Estimates, from a fitted model

For each compound: ML-estimated band gap E_g [eV]; ML-estimated melting temperature [K]
HoSI 3.57 1707
Ca0.8Pb0.2In2O4 3.70 1972
Sr4N11O20F 3.77 761
CuAl2FO2 2.54 1398
AsIr2SI9 1.37 630
Y6CeTe9TlS2 0.94 1606
CdAg2SnS4 1.82 1163
Ba2HoTaO6 4.48 2908
Ni(CO)2 2.62 1051
Ba1.84Sr0.16ZnB2O6 5.05 1401
K2SeBr3Cl3 (space group Fm-3m) 2.16 761
K3Ga3Zr7S20 2.32 1427
YbBiW2O9 3.65 1631
Cs0.03Rb0.97TmS2 (space group R-3m) 3.95 1878
Ba1.95Zn0.05In2Se5 2.19 1276
CsGd0.97Yb0.03ZnTe3 2.04 1372
MgO0.8Se0.2 5.49 2368
Ba2Sr2B4O10 5.45 1534
FeAg0.4Mn0.6S2 1.31 1323
Sc0.94Al0.06AgP2Se6 1.58 1045
Tb0.1Bi0.9VO4 (space group I4_1/amd) 2.72 1356
AgBi9Pd2S16 0.71 1000
Bi2Se1.26Te1.74 0.24 900
Tl2Bi0.4In0.6GaSe4 1.47 899
TiS2O8 3.36 839
PPtS 1.22 1334
BaLaAgSe3 2.27 1507
IrSe0.1S1.9 0.87 1611
Cs2CuCl3.87Br0.13 2.03 674
K0.42Ba0.58MgBi 0.04 1189
Cu2Zn0.1Cd0.9SnS4 1.39 1203
Rb2Ba3S4 3.59 1540